Estimated by a model fitted to DFT

Compound, Space group, Case, Functional, Remark, Charge-state transition level (+/0) referenced to the VBM [eV]
diamond cubic Si, Fd-3m, S on Si's site next to interstitial Mn, surrogate HSE06, shallow levels aren't counted, 1.03